A fitted model's guesses for real and hypothetical materials (not calculations):

At the ML-r²SCAN level, orthorhombic NaCa4Rh3O9 in Ama2 shows a static εr of 14.9.

At the ML-HSE level, cubic Sr15BaO16 in Im-3m shows a static εr of 21.5.

According to ML-r2SCAN+U and HSE06, orthorhombic V2Cr2AlLiO8 in Cmc21 has a static εr of 11.1.

At the ML-r2SCAN+U and HSE06 level, rhombohedral Al3CoO6 in R3 shows a static εr of 9.5.

At the ML-r²SCAN level, tetragonal Sb6WO12 in P42/ncm shows a static εr of 23.4.

According to ML-r2SCAN and r2SCAN+rVV10, Tm2ZnSe4 in Fd-3m has a static εr of 14.2.

At the ML-r2SCAN and PBEsol+U level, rhombohedral Bi2Te2Se in R-3m shows a static εr of 68.

At the ML-r²SCAN level, rhombohedral InBiO3 in R3m shows a static εr of 18.8.

According to ML-r2SCAN and r2SCAN+rVV10, tetragonal ZnMgSiTe4 in P4/n has a static εr of 9.0.

At the ML-r²SCAN level, tetragonal Al2AuPSe2 in I-4m2 shows a static εr of 10.5.

According to ML-r2SCAN+rVV10, MgSiAs2 in I-42d has a static εr of 10.9.

At the ML-r2SCANh level, monoclinic Sn7Ca21Sr10H4N30 in Cc shows a static εr of 19.0.

At the ML-r²SCAN level, triclinic Y2Li4Ba2Si3O13 in P-1 shows a static εr of 11.6.

At the ML-r²SCAN level, K2Zn2TeO6 in C2/m shows a static εr of 9.3.

At the ML-r2SCAN and HSE06 level, monoclinic HgZn6MgS8 in C2 shows a static εr of 8.9.

At the ML-r2SCAN and r2SCAN+rVV10 level, rhombohedral Al2Sr3O6 in R3 shows a static εr of 10.9.